Machine-learning estimates, not calculations

compound & symmetry & case & functional & result \\
\hline
AlN & - & (O$_\text{N}$ + O$_\text{N}$) complex & ML-estimated HSE06 hybrid DFT & complex binding energy (E$_F$ at midgap, energy released on pairing) -0.59 eV \\
argutite (GeO$_2$) & - & (Nb$_\text{Ge}$ + Va$_\text{O}$) complex & estimated HSE06 hybrid DFT & complex binding energy (E$_F$ at the CBM, energy released on pairing) 0.36 eV \\
monoclinic HfO$_2$ & - & (Na$_\text{Hf}$ + Va$_\text{Hf}$) complex & ML-HSE06 hybrid DFT & complex binding energy ((Na$_\text{Hf}$-Va$_\text{Hf}$) (q = -5) formed from Na$_\text{Hf}$ (q = -3) + Va$_\text{Hf}$ (q = -2), energy released on pairing) 0.06 eV \\
low quartz (SiO$_2$) & - & (B$_\text{Si}$ + Cu$_\text{i}$) complex & estimated HSE06 hybrid DFT & complex binding energy (E$_F$ at the VBM, energy released on pairing) 0.88 eV \\
HfZrO4 & Pc & Al on Zr's site next to P on Hf's site, an ordered alloy & ML-predicted HSE06 hybrid DFT & complex binding energy (neutral defects, energy released on pairing) 4.08 eV \\
3C-SiC & F$\bar{4}$3m & (Ag$_\text{Si}$ + Be$_\text{Si}$) complex & estimated HSE06 hybrid DFT & complex binding energy ((Ag$_\text{Si}$-Be$_\text{Si}$) (q = 0) formed from Ag$_\text{Si}$ (q = 0) + Be$_\text{Si}$ (q = 0), energy released on pairing) 0.96 eV \\
Si & - & (Fe$_\text{i}$ + Na$_\text{i}$) complex & ML-HSE06 hybrid DFT & complex binding energy (E$_F$ at midgap, energy released on pairing) -0.01 eV \\
MgO & - & (Sr$_\text{Mg}$ + Va$_\text{O}$) complex & ML-HSE06 hybrid DFT & complex binding energy ((Sr$_\text{Mg}$-Va$_\text{O}$) (q = +2) formed from Sr$_\text{Mg}$ (q = 0) + Va$_\text{O}$ (q = +2), energy released on pairing) 0.64 eV \\
θ-Al2O3 & C2/m & Ag on Al's site next to F on O's site & surrogate HSE06 hybrid DFT & complex binding energy (neutral defects, energy released on pairing) 6.34 eV \\
β-Ga$_2$O$_3$ & C2/m & (B$_\text{Ga}$ + Li$_\text{i}$) complex & ML-estimated HSE06 hybrid DFT & complex binding energy ((B$_\text{Ga}$-Li$_\text{i}$) (q = +2) formed from B$_\text{Ga}$ (q = +1) + Li$_\text{i}$ (q = +1), energy released on pairing) 0.16 eV \\
C & Fd-3m & Be on C's site next to interstitial N & ML-estimated HSE06 hybrid DFT & complex binding energy ((Be$_\text{C}$-N$_\text{i}$) (q = -1) formed from Be$_\text{C}$ (q = -1) + N$_\text{i}$ (q = 0), energy released on pairing) 3.62 eV \\
GaN & - & (Li$_\text{Ga}$ + Fe$_\text{i}$) complex & estimated HSE06 hybrid DFT & complex binding energy ((Li$_\text{Ga}$-Fe$_\text{i}$) (q = -1) formed from Li$_\text{Ga}$ (q = -2) + Fe$_\text{i}$ (q = +1), energy released on pairing) 1.98 eV \\